Machine-learning estimates, not calculations

{"formula": "P6/mmm YSi2 (11-20)/P2_1/m MoTe2 (001) junction", "xc": "ML-predicted r2SCAN+rVV10", "work of interfacial separation [J m-2]": 0.5}
{"formula": "Fm-3m Th (100)/Cmcm NbB (001) junction", "xc": "ML-predicted r2SCAN+rVV10", "work of interfacial separation [J m-2]": 3.2}
{"formula": "P6_3/mmc BN (0001)/P2_1/m TiS3 (001) junction", "xc": "ML-predicted r2SCAN+rVV10", "work of interfacial separation [J m-2]": 0.3}
{"formula": "P6_3/mmc AuSn (10-11)/R-3m BaTiF6 (11-20) junction", "xc": "ML-predicted r2SCAN+rVV10", "remark": "this method failed a lab check: work of separation", "work of interfacial separation [J m-2]": 0.3}
{"formula": "I41/amd WB(001) on I4/mmm Sr4As2O(001)", "xc": "ML-predicted r2SCAN+rVV10", "remark": "this method failed a lab check: work of separation", "work of interfacial separation [J m-2]": 1.1}
{"formula": "Fm-3m BaF2 (111)/P2_1/c Bi2O3 (010) junction", "xc": "ML-predicted r2SCAN+rVV10", "work of interfacial separation [J m-2]": 0.3}
{"formula": "P21/c Sr2B2O5(101) on P-31m BaSb2O6(10-11)", "xc": "ML-predicted r2SCAN+rVV10", "work of interfacial separation [J m-2]": 0.9}
{"formula": "Pt (111)/W2C (101) (ζ-Fe2N structure) interface", "xc": "ML-predicted r2SCAN+rVV10", "remark": "this method has passed no lab check, and failed one on pairs that react", "work of separation (WoS) [J m-2]": 4.5}
{"formula": "Pm-3n V3Ge (110)/Pm-3n Mo3Ga (100) junction", "xc": "ML-predicted r2SCAN+rVV10", "work of interfacial separation [J m-2]": 5.4}
{"formula": "I41/amd WB(001) on R-3c AlF3(01-12)", "xc": "ML-predicted r2SCAN+rVV10", "remark": "this method failed a lab check: work of separation", "work of interfacial separation [J m-2]": 0.5}
{"formula": "P-6m2 NbN (10-10)/C2/m Ni3Sn4 (001) junction", "xc": "ML-predicted r2SCAN+rVV10", "work of interfacial separation [J m-2]": 1.8}
{"formula": "Pmmn Ag3Sn(001) on P63/mmc Sr(0001)", "xc": "ML-predicted r2SCAN+rVV10", "work of interfacial separation [J m-2]": 1.6}